ML-r2SCAN gives the (110) surface of AgIn3As2S2 [P-4m2] a VBM depth below vacuum of 5.48 eV.
ML-r2SCAN with HSE06 band edges gives the point defect Al_Hf in MgHfO3 [R3] (growth conditions giving the lowest defect formation energy) (remark: further charges may be stable) a midgap formation energy of 0.50 eV.
ML-r2SCAN with HSE06 band edges predicts that interstitial C in Ca3(BO3)2 [R-3c] (in the growth that favours it most) (remark: further charges may be stable) has a midgap formation energy of 5.02 eV.
ML-r2SCAN predicts that paired P-on-Zn and Zn-on-P antisites in Ca2ZnP2 [Cmc2_1] (charge: 0) has an energy required to interchange two atoms on nearby lattice sites of 3.39 eV.
ML-r2SCAN+rVV10 with HSE06 band edges gives ilmenite-type ZnTiO3(0001) with a Pt3Sn(111) overlayer an n-type Schottky barrier of 2.33 eV.
ML-r2SCANh gives HfAlCu3SiO7 [Fmm2] (remark: without LO-TO splitting) a highest optical phonon frequency at Γ of 986 cm-1.
ML-r2SCAN predicts that Hf2V3Ru [P63/mmc] has an incompressibility of 178 GPa.
an ML model of the study of a defect (r2SCAN+rVV10, against HSE06's band edges) predicts that the point defect H_i in In5SnSb3Te [P1] (remark: further charges may be stable) has a ΔH_f of the defect at E_F = E_VBM + E_g/2 in its most favorable growth limit of 1.37 eV.
ML-HSE06+SOC gives the interface of Al0.6875In0.3125P with Al0.375Ga0.625As0.625P0.375, strained to GaP (001) (remark: this method failed a lab check) a valence-band edge of In0.3125Al0.6875P above that of Al0.375Ga0.625As0.625P0.375 of -0.50 eV.
ML-r2SCAN+rVV10 with HSE06 band edges predicts that a CaSnO3(10-14) (R-3)/TiO2(100) (P4_2/mnm) heterostructure has a valence-band edge of CaSnO3 above that of TiO2 of -0.67 eV.
ML-HSE06 predicts that Rb4AgPu3O12 [I4/m] has a predicted VBM–CBM gap of 1.95 eV.
ML-r2SCAN with hybrid band edges gives the GaN/amorphous Be0.7Hf0.3O1.3 interface (remark: a learned potential made the glass; this method failed a lab check) a conduction-edge offset (barrier for electrons) of 2.47 eV.
ML-r2SCAN+D4 gives CdGeAs8H8C12S4 [P21/m] a G of 13.0 GPa.
ML-r2SCAN+rVV10 gives monolayer Bi2Te3/Rh(110) a W_ad (unrelaxed) of 3.25 J/m^2.
ML-r2SCAN+rVV10 with HSE06 band edges gives the CrB(111) (Cmcm)/AlN(10-10) (P6_3mc) interface (remark: this method failed a lab check) an n-type Schottky barrier of 2.71 eV.
ML-r2SCAN predicts that the (101) surface of TaAsO4 [Pc] (from the bulk band edges) has a VBM depth below vacuum of 7.39 eV.
ML-HSE06 predicts that Fr8YB7F32 [Pnma] has a high-frequency relative permittivity of 2.00.
ML-r2SCAN gives Ca3Sc5VO13 [P1] (remark: without LO-TO splitting) a highest optical phonon frequency at Γ of 736 cm-1.
ML-r2SCAN predicts that Cs2SmIO6 [Fm-3m] has a heat of formation of -1.82 eV/atom.
ML-r2SCAN+rVV10 gives monolayer α-In2Se3 (octahedral In down)/TaS2 a W_ad (unrelaxed) of 0.26 J/m^2.
an ML model of a dielectric-dependent hybrid+SOC gives the interface of YScO3 with BiScO3, strained to SrHf0.5Ti0.5O3 (001) (remark: this method failed a lab check) a valence-band edge of YScO3 above that of BiScO3 of -0.87 eV.
ML-r2SCAN gives a-Ta2O5–K2O–WO3 (42.1 mol% Ta2O5, 33.3 mol% K2O, 24.6 mol% WO3) (remark: a learned potential made the glass) a total dielectric constant (electronic + ionic) of 11.8.
ML-r2SCAN gives Pd5Pt5Au2 [P-1] a G of 51 GPa.
ML-r2SCAN gives the (100) surface of BaBi6O12 [P-1] a VBM depth below vacuum of 4.99 eV.